Machine-learning estimates, not calculations

compound & symmetry & case & functional & remark & result \\
\hline
monoclinic ZrO2 & - & substitutional Sn on the Zr site as a nearest neighbour of the K-on-Zr substitution & ML-HSE06 & - & charge-conserving binding energy for K_Zr(-3) + Sn_Zr(-2) → K_Zr–Sn_Zr(-5) -0.73 eV \\
m-HfO2 & - & Mn in place of one Hf atom beside substitutional Ag on the Hf sublattice & ML-HSE06 & shallow levels aren't counted & ε(-2/-3) − E_V 2.21 eV \\
rutile SnO2 & - & complex of Ca replacing a Sn atom and a Re_Sn substitution & ML-predicted HSE06 & - & binding energy (positive if they attract) (between neutral defects) 5.18 eV \\
bixbyite scandium oxide & - & migration of the vanadium interstitial, 5+ charge state & ML-estimated DFT-r2SCAN & - & migration barrier 1.97 eV \\
α-Al2O3 & - & nearest-neighbour configuration of the Sn_Al substitutional defect and Zr substituting for Al & ML-estimated HSE06 & shallow levels aren't counted & -1/-2 level relative to the VBM 7.46 eV \\
wurtzite GaN & - & Re at a site normally held by Ga adjacent to Cd substituting for Ga & ML-estimated HSE06 & - & fixed-charge binding energy for Cd_Ga(-1) + Re_Ga(+3) → Cd_Ga–Re_Ga(+2) 1.45 eV \\
3C-SiC & - & Ag on the C site paired with substitutional B on the C sublattice & surrogate HSE06 & - & fixed-charge binding energy for Ag_C(0) + B_C(-1) → Ag_C–B_C(-1) 0.85 eV \\
hexagonal BN & - & substitutional Hf on the B site adjacent to a single Be atom replacing B & ML-HSE06 & - & defect-pair binding energy for Be_B(-1) + Hf_B(-1) → Be_B–Hf_B(-2) -0.18 eV \\
hexagonal La2O3 & - & Li_La bound to a nearest-neighbour La vacancy carrying total charge -5 & ML-HSE06 & - & migration barrier 1.14 eV \\
alpha-quartz SiO2 & P3221 & extra Cu atom between lattice sites immediately neighbouring interstitial O & estimated HSE06 & shallow levels aren't counted & charge transition level (0/-1) below the conduction band minimum 3.84 eV \\
zinc-blende AlAs & F-43m & one H atom in an interstitial position with one Cr atom in an interstitial position as its nearest neighbour & surrogate HSE06 & - & neutral complex dissociation energy 2 eV \\
c-Si & - & Co_i interstitial next to a Na_i interstitial & estimated HSE06 & shallow levels aren't counted & +2/+1 level, VBM-referenced 0.71 eV \\
HfZrO4 & Pc & complex of a C_Hf substitution and a K_Hf substitution, an ordered alloy & ML-estimated HSE06 & - & neutral binding energy 2.18 eV \\
zinc-blende InP & - & one Si atom in place of a host P atom and Mg occupying one In site on neighbouring sites & ML-predicted HSE06 & - & binding energy (positive if they attract) (Mg_In(-1) + Si_P(-1) + h⁺ → Mg_In–Si_P(-1)) -0.04 eV \\
β-Ga2O3 & - & Hf on Ga's site next to Hf on Ga's site & surrogate HSE06 & - & binding energy when E_F lies at mid-gap -0.32 eV \\
GaAs & F-43m & Mn interstitial with charge 0, zinc-blende & ML-HSE06 & - & activation energy for migration 0.43 eV \\